According to ML-r2SCAN with HSE06 band edges, a ZrOs/β-Ga$_2$O$_3$(100) Schottky junction (remark: this method failed a lab check) has an E$_c$ − E$_F$ at the interface of 0.10 eV.
At the ML-r2SCAN with HSE06 band edges level, RhGa on AlN(10-10) (remark: this method failed a lab check) shows an E$_c$ − E$_F$ at the interface of 2.85 eV.
At the ML-r2SCAN with HSE06 band edges level, VIr on Ge(001) (remark: this method failed a lab check) shows an E$_c$ − E$_F$ at the interface of 0.57 eV.
At the ML-r2SCAN with HSE06 band edges level, a NbB$_2$/diamond(111) Schottky junction (remark: this method failed a lab check) shows an E$_c$ − E$_F$ at the interface of 4.36 eV.